Estimated by a model fitted to DFT

[ML-predicted r²SCAN+rVV10] hexagonal niobium nitride (10-11)/orthorhombic diniobium carbide (201): W_sep = 4.8 J m-2
[ML-predicted r²SCAN+rVV10] film of cadmium(0001) on α-cristobalite-type silica(111) (remark: this method failed a lab check: a work of adhesion's change between two substrates): W_sep = 0.4 J m-2
[ML-predicted r²SCAN+rVV10] cubic ThRh3(110)/tetragonal tin(100): W_sep = 3.6 J m-2
[ML-predicted r²SCAN+rVV10] tetragonal MnGa(001)/rhombohedral Pd20Te7(01-12): W_sep = 3.4 J m-2
[ML-predicted r²SCAN+rVV10] Fm-3m NdSb(100) on Fm-3m KBr(110) (remark: this method failed a lab check: work of separation): W_sep = 0.3 J m-2
[ML-predicted r²SCAN+rVV10] P63/mmc AuSn(10-11) on P6/mmm TiB2(10-12): W_sep = 2.7 J m-2
[ML-predicted r²SCAN+rVV10] cubic Co2FeAl(110)/cubic V3Sb(110): W_sep = 5 J m-2
[ML-predicted r²SCAN+rVV10] tetragonal ruthenium dioxide (110)/cubic scandium trialuminide (100): W_sep = 4 J m-2
[ML-predicted r²SCAN+rVV10] Pbam Y4C5(010) on P63/m Ti3Se4(10-10): W_sep = 2.3 J m-2
[ML-predicted r²SCAN+rVV10] cubic copper(I) bromide (100)/cubic silver chloride (110): W_sep = 0.6 J m-2
[ML-predicted r²SCAN+rVV10] P63/mmc Ti3Al(10-10) on I4/m Nb5Te4(110): W_sep = 2.4 J m-2
[ML-predicted r²SCAN+rVV10] orthorhombic Ta5B6(111)/hexagonal dysprosium(10-10): W_sep = 3.5 J m-2
[ML-predicted r²SCAN+rVV10] orthorhombic strontium pyrotantalate (010)/cubic potassium hexachloroplatinate (110): W_sep = 0.3 J m-2
[ML-predicted r²SCAN+rVV10] hexagonal magnesium(0001)/tetragonal copper gallium diselenide (101) (remark: this method failed a lab check: work of separation): W_sep = 0.9 J m-2
[ML-predicted r²SCAN+rVV10] tungsten(110) [Im-3m]/orthorhombic LaRh(111): W_sep = 3.4 J m-2
[ML-predicted r²SCAN+rVV10] tetragonal trinickel phosphide (110)/hexagonal carbon(0001): W_sep = 0.4 J m-2